Calculated results with some random noise added

At the approximate HSE06 level, a substitutional Si impurity at the Hf site next to a substitutional Sc impurity at the Hf site in monoclinic hafnia in P21/c (remark: the host may rearrange around Sc_Hf–Si_Hf(+1)) shows a (2+/+) defect level above the top of the valence band of 0.5 eV.